Estimates, from a fitted model

For each compound: ML-estimated band gap [eV]; ML-estimated formation enthalpy [eV/at.]
Ge0.56Zr0.44SiO4: 6.18 -2.9
Sn0.85Fe0.15Te: 0.28 -0.27
Dy3AlSe6: 2.20 -1.8
CdBrF: 4.72 -1.7
Bi3BSeS9: 1.20 -0.31
BaLa2NiO5: 2.33 -3.0
CuAlS1.55Se0.45: 3.23 -1.0
La(CrS2)3: 0.92 -1.3
Cl3Gd2Nd5S9: 2.43 -2.4
Nb2Bi2MnO9: 2.26 -2.2
Fe0.9Mn2.1O4: 1.66 -1.9
Mg2NbAs3: 1.00 -0.62
Ga0.71Sb1.29Te0.3: 0.49 -0.22
In0.3Ga0.7As0.8P0.2: 1.37 -0.40
K0.97Rb0.03SbP2S6: 2.83 -0.59
K0.4V2Cu1.6O7: 1.73 -1.9
Ce0.87Nd0.13O1.9: 3.18 -3.8
Ga1.23In0.77Se3: 2.20 -0.75
FeMoS4 [C2/m]: 1.06 -0.60
LiZn0.75Ni0.25N: 1.77 -0.43
Rb2InAgCl6: 3.41 -1.6
Ba4CN4: 1.90 -0.8
Cd1.6Zn1.25Ge0.98Se3.2Te0.8 [I-4]: 1.75 -0.54
Ta0.77Hf0.23N0.5O1.5: 2.30 -2.7